Values estimated by a neural network.

At the ML-r2SCAN+U level, Ga1 Hf1 O3 (Pnma) (300 K) shows an isotopically pure lattice thermal conductivity of 3.8 W/(m K).
At the ML-r2SCAN+rVV10 with HSE06 band edges level, a LiPb(101̄1)/ZrGeO₄(112) stack (remark: this method failed a lab check) shows an n-type barrier height of 1.67 eV.
According to ML-r2SCAN+rVV10, Bi₂Te₃(0001) covered by Ba₂ZnN₂(001) (remark: this method failed a lab check) has a work of interfacial separation of 0.61 J/m².
According to ML-r2SCAN with HSE06 band edges, a Lu₃Si₅/Ga₂AsSb(110) Schottky contact (remark: this method failed a lab check) has an n-type barrier height of 0.03 eV.